Within ML-r²SCAN+rVV10 with HSE06 band edges, hexagonal CrSi2(10-10) deposited on cubic Ge(100) is found to have a valence band offset E_v(CrSi2) − E_v(Ge) of -0.4 eV.
Within ML-DFT-r2SCAN, SrCaCd2Se2O2 (P21/m, monoclinic) (remark: without LO-TO splitting) is found to have a highest Γ-point phonon frequency of 524 cm⁻¹.
Within ML-DFT-r2SCAN, the (010) Cu7ZnAl8Hf8S32 surface (Fmm2, orthorhombic) is found to have a work function of 4.9 eV.
Within ML-DFT-r2SCAN, melt-quenched amorphous yttrium silicon aluminum oxide (Si/(Y+Si+Al) = 0.42, Al/(Y+Si+Al) = 0.05) (remark: a learned potential made the glass) is found to have a formation energy of -3.4 eV per atom.
Within ML-RPBE, the (100) InNiS surface (C2/m, monoclinic) is found to have a RPBE adsorption energy of Cl of -0.3 eV.
CdV4O9 (P4/n, tetragonal) was studied in ML-r²SCAN+U (remark: without LO-TO splitting), where its highest Γ-point phonon frequency equals 1042 cm⁻¹.
Th4Ni2C5 (Pmmm, orthorhombic) was studied in ML-DFT-r2SCAN, where its incompressibility equals 152 GPa.
Y2Rh4Sn3 (Cmce, orthorhombic) was studied in ML-DFT-r2SCAN, where its modulus of rigidity (G) equals 44 GPa.
Within ML-r²SCAN+U, C9H10CoO9 (P-1, triclinic) is found to have an effective hole mass of 12 m_e.
The (10-14) surface of Sc2Al3Au (R-3m) was studied in ML-DFT-r2SCAN, where its surface energy per unit area equals 1.5 J/m².
Within ML-HSE06+SOC, the Al0.3125In0.6875As–Al0.375In0.625As heterointerface, coherently strained to (001)-oriented GaSb (remark: this method failed a lab check) is found to have a valence band offset E_v(In0.6875Al0.3125As) − E_v(In0.625Al0.375As) of 0.0 eV.
antiperovskite Na3OCl(100) deposited on cubic Cu3NbSe4(110) was studied in ML-r²SCAN+rVV10 with HSE06 band edges, where its valence band offset E_v(Na3OCl) − E_v(Cu3NbSe4) equals -0.8 eV.